Values estimated by a neural network for known or invented materials (not simulated directly):

formula, symmetry, system, theory, remark, result
ScMn₂Rh₃, "P4/mmm, no. 123", -, ML-r²SCAN, -, estimated band gap 0.00 eV
AgNbO3/Ba0.5Sr0.5TiO3 on LSAT(001), -, -, an ML model of a dielectric-dependent hybrid+SOC, this method failed a lab check, electron barrier from the first layer into the second 0.59 eV
Cu₂CdSiSeS₃, "Cm, no. 8", "C_{S} defect, in the growth that favours it most", ML-r2SCAN with HSE06 band edges, further charges may be stable, formation energy with Fermi level in mid gap 3.26 eV
TiPt₇P₂, "I4/mmm, no. 139", -, ML-r²SCAN, -, bulk modulus 233 GPa
gold containing dissolved technetium at 550 kelvin, -, -, ML-r²SCAN, -, free energy of segregation to grain boundaries -0.11 eV
SrTiO₃(100) (Pm3̄m)/Cu₂ZnGeTe₄(001) (I4̄), -, -, ML-r2SCAN+rVV10, this method failed a lab check, work of separation 0.87 J/m²
ordered ZnTe₀.₈₇₅Se₀.₁₂₅, "F4̄3m, no. 216", "Teᵢ defect, in the growth that favours it most", ML-r2SCAN+rVV10 with HSE06 band edges, further charges may be stable, formation energy with Fermi level in mid gap 2.42 eV
amorphous Au84P10Al6 oxide, -, -, ML-r2SCAN with HSE06's shift, a learned potential made the glass; this method failed a lab check, estimated Tauc gap 3.15 eV